Estimates, from a fitted model

# ML-estimated Debye characteristic temperature [kelvin]; ML-estimated atomic volume [Å³ per atom]; ML-estimated bulk modulus [gigapascals]
FeCu2Sb2 250 17.18 86
Co3In2Se2 280 17.02 85
Fe$_{0.9595}$Ni$_{0.0505}$Se 210 18.85 35.1
Rb$_{2}$SeBr$_{6}$ 140 32.4 16.1
PbPt$_{5}$Sr$_{5}$ 200 25.5 67
Ir$_{0.551}$V$_{0.029}$Rh$_{0.36}$Se$_{2}$ 230 18.96 112
Sr$_{2}$YNi$_{4}$O$_{8}$ 450 11.88 137
Pt$_{7}$Hf$_{3}$ 270 16.50 220